Compound	Functional	ρ [g/cm³]
amorphous S-Ge (49 at.% Ge, balance S)	an ML model of a learned potential	3.58
amorphous Te-Sb-Ge-S (19 at.% Sb, 17 at.% Ge and 15 at.% S, balance Te)	an ML model of a learned potential	5.21
amorphous Ta89Y11 oxynitride with 34% N	an ML model of a learned potential	6.09
amorphous Ga15Ge12Sb73	an ML model of a learned potential	5.56